Calculated results with some random noise added

Q: What does approximate DFT-HSE06 give for a complex of zirconium replacing hafnium and a hydrogen interstitial in m-hafnium oxide?
A: The binding energy of the complex (isolated defects minus complex) for neutral pair from neutral constituents is 0.12 eV.